Estimates for ideal, clean interfaces

V₅Si₃ (100) (I4/mcm) on top of Rb₂CaH₄ (001) (I4/mmm); ML-r2SCAN+rVV10 (remark: this method failed a lab check: work of separation); W_sep: 0.74 J/m²
Pnma Sn2S3(001) on I4122 CdAs2(110); ML-r2SCAN+rVV10; W_sep: 0.58 J/m²
Pd₁₃Te₃ (100) (Fd3̄m) on top of ZrIr₃ (100) (Pm3̄m); ML-r2SCAN+rVV10; W_sep: 4.12 J/m²
LiH (100) (Fm3̄m) on top of Ag₂SiS₃ (001) (P2₁/c); ML-r2SCAN+rVV10; W_sep: 0.47 J/m²
Sr₂Nb₅O₉ (001) (P4/mmm) on top of Ru₄Si₃ (001) (Pnma); ML-r2SCAN+rVV10; W_sep: 1.96 J/m²
Ag₂F (011̄1) (P3̄m1) on top of FeSi (110) (P2₁3); ML-r2SCAN+rVV10 (remark: this method failed a lab check: work of separation); W_sep: 1.92 J/m²
P4/mcc NbTe4(100) on Pnma NiGe(011); ML-r2SCAN+rVV10; W_sep: 0.71 J/m²
Zr₅Al₃C (0001) (P6₃/mcm) on top of Ir (111) (Fm3̄m); ML-r2SCAN+rVV10; W_sep: 5.08 J/m²
Sc₃InN (110) (Pm3̄m) on top of Cu₂CdGeTe₄ (103) (I4̄2m); ML-r2SCAN+rVV10 (remark: this method failed a lab check: work of separation); W_sep: 2.19 J/m²
P63/mcm Hf5Si3(0001) on P6322 Ni3N(0001); ML-r2SCAN+rVV10; W_sep: 4.74 J/m²
ZrW₂ (110) (Fd3̄m) on top of Y₂MoO₆ (010) (C2/c); ML-r2SCAN+rVV10 (remark: this method failed a lab check: work of separation); W_sep: 2.9 J/m²
CoAsS (120) (Pca2₁) on top of CaSnO₃ (011̄2) (R3̄); ML-r2SCAN+rVV10; W_sep: 0.79 J/m²
NbP (101) (I4₁md) on top of Pt (111) (Fm3̄m); ML-r2SCAN+rVV10; W_sep: 4.23 J/m²
CsCl (110) (Pm3̄m) on top of CuI (110) (F4̄3m); ML-r2SCAN+rVV10; W_sep: 0.28 J/m²
CdSe (110) (F4̄3m) on top of RbN₃ (001) (I4/mcm); ML-r2SCAN+rVV10; W_sep: 0.57 J/m²
TmTl (111) (Pm3̄m) on top of AlB₂ (0001) (P6/mmm); ML-r2SCAN+rVV10; W_sep: 2.82 J/m²